Estimates from a network trained on simulations for materials that may not exist (not first-principles results)

a Hf2YC6(10-12) slab (P6/mmm, #191) was studied in ML-r2SCAN, where its surface energy γ equals 1.4 J/m^2. Pd6La2B (Fm-3m, #225) was studied in ML-r2SCAN, where its predicted E_gap equals 0.0 eV. amorphous SiO2/HfO2 with an oxide layer of Ac was studied in ML-r2SCAN (remark: a learned potential made the glass; this method failed a lab check; the HfO2 is largely crystalline), where its threshold voltage shift ΔVth equals -0.60 V. La3Cr2GaIr7 (Pmm2) was studied in ML-r2SCAN, where its formation enthalpy equals -0.6 eV atom⁻¹. Within ML-r²SCAN+rVV10 with HSE06 band edges, the point defect Va_Te in AgLaZnTe3 (P21/m, #11) (defect formation energy minimized over growth conditions) (remark: further charges may be stable) is found to have a formation energy for EF in the middle of the band gap of 2.2 eV. non-crystalline SiYAlOx (Si:Y:Al = 64:23:13) was studied in ML-r²SCAN with HSE06's shift (remark: a learned potential made the glass; this method failed a lab check), where its predicted Tauc-plot optical bandgap equals 6.6 eV. Within ML-HSE06, FeKSiO4 (Pc, #7) is found to have a high-frequency dielectric constant ε∞ of 2.7. Within ML-r2SCAN, an InTa4LiSi2O16(110) slab (C2221, #20) (from the bulk band edges) is found to have a VBM depth below vacuum of 8.3 eV. Ge0.53Sr0.47O1.53 glass was studied in ML-r2SCAN (remark: a learned potential made the glass), where its energy of formation equals -2.6 eV atom⁻¹. Within ML-r²SCANh, CdHfMg11Si11As24 (P-3m1, #164) is found to have a formation enthalpy of -0.4 eV atom⁻¹. crystalline HfNbC2 on an a-HfO2 substrate was studied in ML-r2SCAN (remark: a learned potential made the glass), where its unrelaxed Wad equals 1.9 J/m^2. LaAl0.25Sc0.75O3/SrSnO3, pseudomorphic on SrSnO3(001) was studied in an ML model of a dielectric-dependent hybrid + SOC (remark: this method failed a lab check), where its conduction band offset (SrSnO3 relative to LaAl0.25Sc0.75O3) equals -2.6 eV. Within ML-r2SCAN, La2Pd3Ga2 (Pbca) is found to have a shear modulus of 25 GPa. Within ML-r²SCAN with HSE06 band edges, PdSb on 3C-SiC(100) (remark: this method failed a lab check) is found to have an electron injection barrier of 0.6 eV. Within ML-r2SCAN, silver tellurite (Ag2TeO3) (P21/c, #14) is found to have an electron effective mass of 1.1 m₀. Within ML-r2SCAN, the (10-10) surface of Sr6Ca5Mg (P-62m) is found to have a WF of 2.7 eV. Within ML-HSE06, the point defect P_Si in TiZrCa2Si2O10 (P-1, #2) (remark: further charges may be stable) is found to have a (0/+) donor level above the valence band of 4.0 eV. Within ML-r²SCAN+rVV10, As4S9 (P21/c, #14) is found to have a formation enthalpy of -0.1 eV atom⁻¹. Within ML-r2SCAN, zirconium hafnium oxynitride glass (Zr0.54Hf0.46O1.333N0.444) (remark: a learned potential made the glass) is found to have a dielectric constant κ (static) of 25. Within ML-HSE06 + SOC, InP/In0.5Al0.5As0.4375P0.5625, pseudomorphic on InP(001) (remark: this method failed a lab check) is found to have a valence band offset (InP relative to In0.5Al0.5As0.4375P0.5625) of 0.0 eV. AlTi4N3 (P63/mmc) was studied in ML-r2SCAN, where its average linear thermal expansivity at T = 300 K equals 7 10⁻⁶/K. Within ML-r2SCAN, Ru3ZrC (Pm-3m, #221) is found to have an intrinsic resistivity at 300 K of 12 μΩ-cm. The neutral point defect Va_O in C15H11Cl2NO2 (P-1, #2) (oxygen chemical potential at its upper limit) was studied in ML-r2SCAN, where its formation energy E_f equals 2.7 eV. NiZr2 (C2/m, #12) was studied in ML-r2SCAN, where its predicted E_gap equals 0.0 eV. Within ML-r2SCAN, Si0.88Sb0.12 glass (remark: a learned potential made the glass) is found to have a dielectric constant κ (static) of 16. Within ML-r²SCAN+rVV10, amorphous W70Ta28Sb2 oxide (remark: a learned potential made the glass) is found to have an elastic modulus of 47 GPa. RbHg2AsAu4S10 (P63/mmc, #194) was studied in ML-r²SCAN and r²SCAN+rVV10, where its static dielectric constant κ equals 10. Within ML-HSE06, RhHgLa2O6 (P21/c, #14) is found to have a high-frequency dielectric constant ε∞ of 5.9. YInO3/La0.5Bi0.5Al0.5Ga0.5O3, pseudomorphic on LaGa0.75Sc0.25O3(001) was studied in an ML model of a dielectric-dependent hybrid + SOC (remark: this method failed a lab check), where its conduction band offset (La0.5Bi0.5Al0.5Ga0.5O3 relative to YInO3) equals -0.6 eV. Within ML-r²SCAN+U, the Mn–W antisite pair in WMnCu2O6 (Fm-3m, #225) (charge: 0) is found to have a formation energy of a close antisite pair of 1.8 eV. Ga2InTi3 (P4/mmm, #123) was studied in ML-r2SCAN, where its unscreened plasma frequency equals 3.9 eV. HfY3S2 (C2/c, #15) was studied in ML-r²SCAN+rVV10, where its shear modulus equals 47 GPa.